A fitted model's guesses for real and hypothetical materials

When In0.375Ga0.625As0.8125Sb0.1875/Al0.375Ga0.625As on AlAs0.9375Sb0.0625(001) is calculated with ML-HSE06+SOC (remark: this method failed a lab check), the hole barrier from the first layer into the second is 0.59 eV.

We ran ML-HSE06+SOC on In0.125Ga0.875As0.1875Sb0.8125/InP0.875Sb0.125 on InAs0.25Sb0.75(001) (remark: this method failed a lab check) and found that its hole barrier from the first layer into the second is 0.45 eV.

We ran ML-HSE06+SOC on the AlSb0.3125P0.6875/GaSb heterojunction (substrate: Al0.3125Ga0.6875As(001)) (remark: this method failed a lab check) and found that its hole barrier from the first layer into the second is -1.28 eV.

We ran ML-HSE06+SOC on the Ge0.96875Si0.03125/Ge0.21875Si0.78125 heterojunction (substrate: Si0.0625Ge0.9375(001)) (remark: this method failed a lab check) and found that its hole barrier from the first layer into the second is 0.42 eV.

When Al0.8125Ga0.1875P/In0.5Al0.5P on GaAs(001) is calculated with ML-HSE06+SOC (remark: this method failed a lab check), the hole barrier from the first layer into the second is -0.01 eV.

We ran ML-HSE06+SOC on the AlSb0.0625P0.9375/CdS0.6875Se0.25Te0.0625 heterojunction (substrate: GaP(001)) (remark: this method failed a lab check) and found that its hole barrier from the first layer into the second is 0.20 eV.

When the GaSb0.75As0.25/Ga0.5Al0.5As heterojunction (substrate: GaAs0.5625Sb0.4375(001)) is calculated with ML-HSE06+SOC (remark: this method failed a lab check), the hole barrier from the first layer into the second is 0.82 eV.

When the Ga0.375Al0.625As/Ga0.75In0.25P heterojunction (substrate: GaAs0.875P0.125(001)) is calculated with ML-HSE06+SOC (remark: this method failed a lab check), the hole barrier from the first layer into the second is 0.10 eV.